Crystal; Space group; Functional; Result
orthorhombic GdNiGe; Pnma, orthorhombic; ML-r²SCAN; Re(ε) at 633 nm 4.0
orthorhombic Y3Sc6Nb2Zn11; Imm2, orthorhombic; ML-r²SCAN; Fermi-level density of states 0.63 per eV per atom
MgHgZn2Te4; I-42m; ML-HSE; normal-incidence reflectance below the band gap 0.213
tetragonal Mg2Co5GaB2; P4/mbm, tetragonal; ML-r²SCAN; imaginary part of the interband dielectric function at 5 eV 8.6